hexagonal Mg(0001) deposited on TiSi<sub>2</sub>(001) [Fddd]
functional: ML-r2SCAN+rVV10
contact potential: 0.25 eV

Li<sub>2</sub>MnTl<sub>2</sub>VO<sub>4</sub> (space group P31m, no. 157)
functional: ML-r2SCAN+U
distance to the next conduction band of its spin: 0.24 eV